Estimated by a model fitted to DFT

At the ML-predicted r²SCAN+rVV10 level, C2/m Al2O3(100) with a Pm-3m SrHg(100) overlayer (remark: this method failed a lab check: work of separation) shows an interfacial work of separation of 0.64 J/m².
At the ML-predicted r²SCAN+rVV10 level, Fm-3m MnO(100) with a P213 CoSi(100) overlayer (remark: this method failed a lab check: work of separation) shows an interfacial work of separation of 1.88 J/m².
At the ML-predicted r²SCAN+rVV10 level, F-43m CuBr(110) with a P63/mmc TaS2(0001) overlayer (remark: this method failed a lab check: work of separation) shows an interfacial work of separation of 0.53 J/m².
According to ML-predicted r²SCAN+rVV10, Pb(111) on top of Ti-terminated CaTiO3(010) (orthorhombic perovskite type) (remark: this method failed a lab check: a work of adhesion's change between two substrates) has an interfacial work of separation of 0.5 J/m².
At the ML-predicted r²SCAN+rVV10 level, P6/mmm ThNi2(10-10) with a P42/n Zr3Ge(100) overlayer shows an interfacial work of separation of 4.59 J/m².
According to ML-predicted r²SCAN+rVV10, Pnma Ni3B(001) on P6/mmm NbB2(11-20) has an interfacial work of separation of 5.56 J/m².
At the ML-predicted r²SCAN+rVV10 level, Pnma Sb2Se3(101) with a Pnnm PtGe2(010) overlayer (remark: this method failed a lab check: work of separation) shows an interfacial work of separation of 0.7 J/m².
According to ML-predicted r²SCAN+rVV10, Pm-3m MgAg(100) with a Pm-3m TiIr3(110) overlayer has an interfacial work of separation of 3.64 J/m².
At the ML-predicted r²SCAN+rVV10 level, I4/mcm CuAl2(101) on R-3m CuGaO2(01-12) (remark: this method failed a lab check: work of separation) shows an interfacial work of separation of 1.36 J/m².
At the ML-predicted r²SCAN+rVV10 level, Fm-3m Mg2Sn(110) on F-43m ZnSe(110) shows an interfacial work of separation of 0.5 J/m².
According to ML-predicted r²SCAN+rVV10, P-31m SrSb2O6(11-20) with a Pm-3m PrMg(111) overlayer (remark: this method failed a lab check: work of separation) has an interfacial work of separation of 3.87 J/m².
At the ML-predicted r²SCAN+rVV10 level, P6/mmm VB2(10-11) with a Fm-3m Pt(111) overlayer shows an interfacial work of separation of 3.83 J/m².
According to ML-predicted r²SCAN+rVV10, In(101) on top of N-terminated Ta2N(11−21) (ε-Fe2N type) (remark: this method has passed no lab check, and failed one on pairs that react) has an interfacial work of separation of 1.14 J/m².
According to ML-predicted r²SCAN+rVV10, Pnnm Zr2Se(010) on Im-3m V(110) has an interfacial work of separation of 3.48 J/m².
At the ML-predicted r²SCAN+rVV10 level, P63/mcm Y5Ge3(0001) on F-43m ZnTe(111)A (remark: this method failed a lab check: work of separation) shows an interfacial work of separation of 1.93 J/m².
According to ML-predicted r²SCAN+rVV10, Pm-3n W(111) with a Fm-3m Co(110) overlayer has an interfacial work of separation of 5.58 J/m².
At the ML-predicted r²SCAN+rVV10 level, Cmce Bi2TeO6(010) with a Pm-3m YbIn(110) overlayer (remark: this method failed a lab check: work of separation) shows an interfacial work of separation of 3.16 J/m².
At the ML-predicted r²SCAN+rVV10 level, AgMg(110) on top of SrMoO4(112) (scheelite type) (remark: this method failed a lab check: a work of adhesion's change between two substrates) shows an interfacial work of separation of 0.74 J/m².
At the ML-predicted r²SCAN+rVV10 level, Pm-3m Ti3AlC(100) with a Fd-3m LaRu2(100) overlayer shows an interfacial work of separation of 3.67 J/m².
According to ML-predicted r²SCAN+rVV10, I4/mcm Co2B(110) with a Pm-3m ScPd3(110) overlayer has an interfacial work of separation of 3.38 J/m².
At the ML-predicted r²SCAN+rVV10 level, P-3m1 TiS2(0001) with an I41/a HfGeO4(001) overlayer shows an interfacial work of separation of 0.24 J/m².
According to ML-predicted r²SCAN+rVV10, Im-3m Mo(100) with a Fm-3m Pd(100) overlayer has an interfacial work of separation of 4.87 J/m².
At the ML-predicted r²SCAN+rVV10 level, F-43m ZnS(110) with a P4/nmm LaOCl(001) overlayer shows an interfacial work of separation of 0.22 J/m².
At the ML-predicted r²SCAN+rVV10 level, Fm-3m Cs2ZrCl6(100) with a Pbca HfO2(010) overlayer shows an interfacial work of separation of 0.31 J/m².